Predictions of a model fitted to DFT for materials that may not exist.

amorphous Si80Ta20 oxynitride with 14% N by ML-r2SCAN (remark: a learned potential made the glass) -> per-atom formation energy -2.59 eV atom⁻¹
amorphous Si37Sc31Al22La10 oxynitride with 21% N by ML-r2SCAN (remark: a learned potential made the glass) -> per-atom formation energy -2.86 eV atom⁻¹
non-crystalline Ge21Se64Sb15 by ML-r²SCAN+D3 (remark: a learned potential made the glass) -> per-atom formation energy -0.18 eV atom⁻¹
non-crystalline Ge8Se92 by ML-r²SCAN+D3 (remark: a learned potential made the glass) -> per-atom formation energy 0.03 eV atom⁻¹
amorphous As37S11Te52 by ML-r²SCAN+D3 (remark: a learned potential made the glass) -> per-atom formation energy 0.09 eV atom⁻¹
non-crystalline 75Ga2O3–25Al2O3 (mol%) by ML-r2SCAN (remark: a learned potential made the glass) -> per-atom formation energy -2.46 eV atom⁻¹
non-crystalline Si26Te62S12 by ML-r²SCAN+D3 (remark: a learned potential made the glass) -> per-atom formation energy -0.08 eV atom⁻¹
amorphous Si58Sc37Ti5 oxide by ML-r2SCAN (remark: a learned potential made the glass) -> per-atom formation energy -3.18 eV atom⁻¹
amorphous Si55La41Cr4 oxide by ML-r2SCAN (remark: a learned potential made the glass) -> per-atom formation energy -3.27 eV atom⁻¹
amorphous Sb21Ge8Si5Te66 by ML-r²SCAN+D3 (remark: a learned potential made the glass) -> per-atom formation energy 0.03 eV atom⁻¹
non-crystalline Si26As7Sb13Te33S21 by ML-r²SCAN+D3 (remark: a learned potential made the glass) -> per-atom formation energy -0.15 eV atom⁻¹
non-crystalline Ge0.47Sc0.36Ta0.17O0.972N0.622 by ML-r2SCAN (remark: a learned potential made the glass) -> per-atom formation energy -2.05 eV atom⁻¹